formula  method  interfacial energy per unit area (γ_int) [J/m²]
SrGe/InGaP2 (001) Schottky junction  ML-r2SCAN  -0.43
Rh2Sn/AlAs (001) Schottky junction  ML-r2SCAN  0.55
Ni2In3 on Ge(001)  ML-r2SCAN  0.84
TaIr3/In2AsP (001) Schottky junction  ML-r2SCAN  1.17